At the ML-DFT-r2SCAN level, amorphous arsenic-antimony-selenium (9 at.% As, 17 at.% Sb and 74 at.% Se) (remark: a learned potential made the glass) shows a static dielectric constant of 16.4.

According to ML-DFT-r2SCAN, amorphous Si41Hf31B15Zn13 oxide (remark: a learned potential made the glass) has a static dielectric constant of 8.2.

According to ML-DFT-r2SCAN, amorphous Sr$_{25.5}$Si$_{16.3}$O$_{58.2}$ (remark: a learned potential made the glass) has a static dielectric constant of 10.4.

According to ML-DFT-r2SCAN, amorphous Ba$_{32.8}$Mg$_{21}$O$_{30.9}$N$_{15.2}$ (remark: a learned potential made the glass) has a static dielectric constant of 18.3.

At the ML-DFT-r2SCAN level, amorphous Mg$_{46.6}$P$_{1.9}$O$_{51.5}$ (remark: a learned potential made the glass) shows a static dielectric constant of 9.7.

At the ML-DFT-r2SCAN level, amorphous Y61Ti39 oxide (remark: a learned potential made the glass) shows a static dielectric constant of 21.6.

According to ML-DFT-r2SCAN, amorphous Si$_{35.1}$Ca$_{8.8}$O$_{10.1}$N$_{46}$ (remark: a learned potential made the glass) has a static dielectric constant of 9.8.

According to ML-DFT-r2SCAN, amorphous phosphorus-hydrogen (41 at.% P and 59 at.% H, mass density 2.072 g cm⁻³) (remark: a learned potential made the glass) has a static dielectric constant of 8.9.

At the ML-DFT-r2SCAN level, amorphous Sn48S36Si16 oxide (remark: a learned potential made the glass) shows a static dielectric constant of 8.6.

At the ML-DFT-r2SCAN level, amorphous Hf69Ti31 oxynitride with 51% N (remark: a learned potential made the glass) shows a static dielectric constant of 27.8.

At the ML-DFT-r2SCAN level, amorphous Ga20As8Ag11Te61 (remark: a learned potential made the glass) shows a static dielectric constant of 24.9.

According to ML-DFT-r2SCAN, amorphous Hf$_{17.2}$Ta$_{12.2}$Zr$_{1.9}$O$_{68.7}$ (remark: a learned potential made the glass) has a static dielectric constant of 19.2.

At the ML-DFT-r2SCAN level, amorphous Si71Co17P12 oxide (remark: a learned potential made the glass) shows a static dielectric constant of 4.52.

At the ML-DFT-r2SCAN level, amorphous Al$_{29.1}$W$_{5.5}$Hf$_{1.8}$O$_{63.6}$ (remark: a learned potential made the glass) shows a static dielectric constant of 9.5.

At the ML-DFT-r2SCAN level, amorphous Si$_{20.8}$Y$_{19.9}$O$_{35}$N$_{24.3}$ (remark: a learned potential made the glass) shows a static dielectric constant of 13.7.

According to ML-DFT-r2SCAN, amorphous In$_{25.2}$Si$_{9.7}$Zn$_{3.9}$O$_{61.2}$ (remark: a learned potential made the glass) has a static dielectric constant of 12.6.

According to ML-DFT-r2SCAN, amorphous As25Ge18Sn57 (remark: a learned potential made the glass) has a static dielectric constant of 28.6.

According to ML-DFT-r2SCAN, amorphous Si$_{27}$Zn$_{9.5}$O$_{63.5}$ (remark: a learned potential made the glass) has a static dielectric constant of 5.26.

At the ML-DFT-r2SCAN level, amorphous Sn58Ga22C20 oxide (remark: a learned potential made the glass) shows a static dielectric constant of 12.5.

According to ML-DFT-r2SCAN, amorphous iron-niobium-carbon (24 at.% Fe, 21 at.% Nb and 55 at.% C, mass density 2.628 g cm⁻³) (remark: a learned potential made the glass) has a static dielectric constant of 16.9.

At the ML-DFT-r2SCAN level, amorphous P$_{13.7}$Zr$_{8.6}$Ta$_{7.5}$O$_{70.2}$ (remark: a learned potential made the glass) shows a static dielectric constant of 10.8.

At the ML-DFT-r2SCAN level, amorphous Si$_{26.1}$Al$_{11.5}$B$_{2}$O$_{36.2}$N$_{24.2}$ (remark: a learned potential made the glass) shows a static dielectric constant of 6.79.

At the ML-DFT-r2SCAN level, amorphous silicon-tellurium (24 at.% Si and 76 at.% Te) (remark: a learned potential made the glass) shows a static dielectric constant of 14.3.

At the ML-DFT-r2SCAN level, amorphous B55In26P13Li6 oxide (remark: a learned potential made the glass) shows a static dielectric constant of 7.06.